Machine-learning estimates, not calculations

[surrogate HSE06 hybrid DFT] disilicon dinitride oxide in Cmc21, Al_Si–Co_i pair (remark: shallow levels aren't counted): transition level above valence band (0/-1) = 5.64 eV
[ML-predicted HSE06 hybrid DFT] 2H-tungsten diselenide, Mg_W–Li_i pair (remark: shallow levels aren't counted): transition level above valence band (0/-1) = 0.22 eV